Tm2Rh2Cu in Immm by ML-DFT (r2SCAN) => rigidity modulus 35.0 GPa
(0 0 1) orthorhombic MgAu<sub>2</sub>Ga<sub>3</sub> surface in Immm by ML-DFT (r2SCAN) => electron work function 4.20 eV